## lanthanum cobalt gallium nitride (La2Co2Ga2N) (space group C2/m)
ML-r2SCAN results
spectral position of the reflectivity minimum: 524 nm

## Y2Ga4InSi3 (space group P3m1)
ML-r2SCAN results
spectral position of the reflectivity minimum: 468 nm

## lanthanum zirconium oxide (La2Zr6O13) (space group C2/m)
ML-r2SCAN results
spectral position of the reflectivity minimum: 516 nm

## strontium cobalt platinum antimonide (SrCoPtSb2) (space group P4/nmm)
ML-r2SCAN results
spectral position of the reflectivity minimum: 451 nm

## ordered K0.25Na0.75Si2 (space group P6/mmm)
ML-r2SCAN results
spectral position of the reflectivity minimum: 630 nm

## ZrGaNi2Pt4 (space group Cmm2)
ML-r2SCAN results
spectral position of the reflectivity minimum: 585 nm

## Mg-Nb-In compound Mg2NbIn4 (space group Amm2)
ML-r2SCAN results
spectral position of the reflectivity minimum: 563 nm

## lanthanum indium silicide (La2InSi3) (space group Fmmm)
ML-r2SCAN results
spectral position of the reflectivity minimum: 450 nm

## Zr-Ag-Rh compound Zr4Ag3Rh (space group R-3m)
ML-r2SCAN results
spectral position of the reflectivity minimum: 435 nm

## Be3AlSi8 (space group P-3)
ML-r2SCAN results
spectral position of the reflectivity minimum: 546 nm

## Sc5Bi4Ta (space group Pbcm)
ML-r²SCAN+rVV10 results
spectral position of the reflectivity minimum: 500 nm

## Hf-Sc-Zn-Ir compound Hf9Sc3Zn2Ir2 (space group C2/m)
ML-r2SCAN results
spectral position of the reflectivity minimum: 454 nm

## Tb-Rh-Pt-Sn compound Tb3RhPt2Sn3 (space group P-62m)
ML-r2SCAN results
spectral position of the reflectivity minimum: 450 nm

## zirconium molybdenum nitride (Zr6MoN8) (space group Pmma)
ML-r2SCAN results
spectral position of the reflectivity minimum: 445 nm

## Mg-Ba-Au compound Mg8BaAu2 (space group Immm)
ML-r2SCAN results
spectral position of the reflectivity minimum: 647 nm

## Mg-Pd-In compound Mg2Pd2In (space group C2/c)
ML-r2SCAN results
spectral position of the reflectivity minimum: 458 nm

## La-Ru-Ni compound LaRu2Ni4 (space group I4_1/a)
ML-r2SCAN results
spectral position of the reflectivity minimum: 498 nm

## strontium aluminum arsenide (Sr5Al5As) (space group P-6m2)
ML-r2SCAN results
spectral position of the reflectivity minimum: 482 nm

## La2ZnCo7Si4Ni4 (space group R3)
ML-r2SCAN results
spectral position of the reflectivity minimum: 477 nm

## CaTaAl2InIr2 (space group Pnma)
ML-r2SCAN results
spectral position of the reflectivity minimum: 527 nm

## Sr-Ir-Pt-Sn compound Sr2Ir3PtSn4 (space group P-4m2)
ML-r2SCAN results
spectral position of the reflectivity minimum: 491 nm

## SrInAsF (space group P4/nmm)
ML-r2SCAN results
spectral position of the reflectivity minimum: 583 nm

## RaAg3Te3 (space group P63/m)
ML-r²SCAN+rVV10 results
spectral position of the reflectivity minimum: 708 nm

## Ba-Rh-Y compound Ba4RhY3 (space group P-43m)
ML-r2SCAN results
spectral position of the reflectivity minimum: 515 nm

## Ba3SrCu (space group Pm-3m)
ML-r2SCAN results
spectral position of the reflectivity minimum: 443 nm

## YAu2Zn2In2 (space group R-3m)
ML-r2SCAN results
spectral position of the reflectivity minimum: 526 nm

## Mg-Rh-Ga compound Mg6Rh2Ga (space group P-3m1)
ML-r2SCAN results
spectral position of the reflectivity minimum: 580 nm

## calcium zinc nickel germanide (CaZnNi2Ge2) (space group P-3m1)
ML-r2SCAN results
spectral position of the reflectivity minimum: 423 nm

## YRuRhMg (space group Pmmm)
ML-r2SCAN results
spectral position of the reflectivity minimum: 445 nm

## Y-Mg-Zn compound YMg3Zn2 (space group C2/m)
ML-r2SCAN results
spectral position of the reflectivity minimum: 514 nm

## silver nickel gold oxide (AgNiAuO4) (space group Imma)
ML-r²SCAN+U results
spectral position of the reflectivity minimum: 533 nm

## YRhNbAs2 (space group P4/nmm)
ML-r2SCAN results
spectral position of the reflectivity minimum: 538 nm